Estimates for ideal, clean interfaces

Q: What does ML-r2SCAN+rVV10 give for I41md NbP(001) on I-42d CuAlTe2(110) (remark: this method failed a lab check: work of separation)?
A: The interface separation energy is 2.31 J/m2.

Q: What does ML-r2SCAN+rVV10 give for Ni3Sn4(100) on a VRh3(100) substrate?
A: The interface separation energy is 3.62 J/m2.

Task: estimate the ML-r2SCAN+rVV10 result for Ir(100) on a MgF2(101) substrate (remark: this method failed a lab check: work of separation).
Answer: interface separation energy 0.7 J/m2

Q: What does ML-r2SCAN+rVV10 give for Pm-3m ScPt3(100) on Fd-3m HfMo2(100)?
A: The interface separation energy is 5.1 J/m2.

Q: What does ML-r2SCAN+rVV10 give for LuIr2(100) on an Y2BiO2(101) substrate?
A: The interface separation energy is 2.21 J/m2.

Task: estimate the ML-r2SCAN+rVV10 result for ScPd3(111) on a TaGe2(0001) substrate.
Answer: interface separation energy 3.49 J/m2

Task: estimate the ML-r2SCAN+rVV10 result for Cmcm Zr3AlN(001) on P63/mmc MgMoN2(0001) (remark: this method failed a lab check: work of separation).
Answer: interface separation energy 1.84 J/m2

Task: estimate the ML-r2SCAN+rVV10 result for ScPd3(111) on a BaAg5(0001) substrate.
Answer: interface separation energy 2.55 J/m2

Task: estimate the ML-r2SCAN+rVV10 result for Cmcm Pd3S(110) on P4/nmm TaMoN(001).
Answer: interface separation energy 1.9 J/m2

Task: estimate the ML-r2SCAN+rVV10 result for YSi(010) on an AgInSe2(110) substrate (remark: this method failed a lab check: work of separation).
Answer: interface separation energy 1.56 J/m2

Q: What does ML-r2SCAN+rVV10 give for Ti3Al(10-10) on an InTe(110) substrate?
A: The interface separation energy is 2.3 J/m2.

Q: What does ML-r2SCAN+rVV10 give for Pnma Cr3C(010) on P63/mmc Mo2GaC(0001)?
A: The interface separation energy is 6.23 J/m2.

Q: What does ML-r2SCAN+rVV10 give for Fm-3m PbS(100) on R-3m RbErS2(0001)?
A: The interface separation energy is 0.22 J/m2.

Task: estimate the ML-r2SCAN+rVV10 result for Cmcm Hf3AlN(010) on P-3m1 Ni2In3(01-11).
Answer: interface separation energy 3.1 J/m2

Task: estimate the ML-r2SCAN+rVV10 result for YH2(111) on an InAs(100) substrate (remark: this method failed a lab check: work of separation).
Answer: interface separation energy 1.44 J/m2

Q: What does ML-r2SCAN+rVV10 give for a Hf(0001)/BeAl2O4(100) stack (remark: this method failed a lab check: a work of adhesion's change between two substrates)?
A: The work of interfacial separation per unit area is 2.17 J/m2.

Q: What does ML-r2SCAN+rVV10 give for Ta3B2(110) on a MgF2(110) substrate (remark: this method failed a lab check: work of separation)?
A: The interface separation energy is 0.94 J/m2.

Q: What does ML-r2SCAN+rVV10 give for NiSi2(110) on a MgSe2(100) substrate (remark: this method failed a lab check: work of separation)?
A: The interface separation energy is 0.75 J/m2.

Task: estimate the ML-r2SCAN+rVV10 result for Ag(111) on a NbP(103) substrate.
Answer: interface separation energy 1.87 J/m2

Q: What does ML-r2SCAN+rVV10 give for BaMoO4(101) on a BeAl2O4(100) substrate?
A: The interface separation energy is 1.32 J/m2.

Task: estimate the ML-r2SCAN+rVV10 result for I4/mcm Zr2Ni(110) on Cmcm TaB(001).
Answer: interface separation energy 4.7 J/m2

Q: What does ML-r2SCAN+rVV10 give for Cr5B3(001) on a Si3Ge(110) [diamond structure (100)] substrate (remark: this method failed a lab check: work of separation)?
A: The interface separation energy is 4.64 J/m2.

Q: What does ML-r2SCAN+rVV10 give for Rh2S3(001) on a CuInSe2(110) substrate?
A: The interface separation energy is 0.93 J/m2.

Q: What does ML-r2SCAN+rVV10 give for TiSi2(111) [Fddd] on an AlF3(01-12) substrate (remark: this method failed a lab check: work of separation)?
A: The interface separation energy is 0.31 J/m2.

Task: estimate the ML-r2SCAN+rVV10 result for Im-3m W(110) on Cmcm YGe3(001).
Answer: interface separation energy 3.46 J/m2

Task: estimate the ML-r2SCAN+rVV10 result for Nb4AlC3(0001) on a SrPd5(10-10) substrate.
Answer: interface separation energy 4.56 J/m2

Q: What does ML-r2SCAN+rVV10 give for Ag(111) on a Zr(10-11) substrate?
A: The interface separation energy is 2.73 J/m2.

Q: What does ML-r2SCAN+rVV10 give for Nb3Au(110) on an Y3TaO7(100) substrate (remark: this method failed a lab check: work of separation)?
A: The interface separation energy is 2.46 J/m2.

Task: estimate the ML-r2SCAN+rVV10 result for a Cu3Au(111)/SrO(110) stack (remark: this method failed a lab check: a work of adhesion's change between two substrates).
Answer: work of interfacial separation per unit area 1.25 J/m2

Q: What does ML-r2SCAN+rVV10 give for P4/mbm Hf3Si2(110) on I4/mcm Mo5Ge3(101)?
A: The interface separation energy is 4.54 J/m2.

Q: What does ML-r2SCAN+rVV10 give for AgGaSe2(101) on a Th2N2Te(103) substrate?
A: The interface separation energy is 0.65 J/m2.

Task: estimate the ML-r2SCAN+rVV10 result for RbTmO2(0001) on a SrY2O4(100) substrate.
Answer: interface separation energy 1 J/m2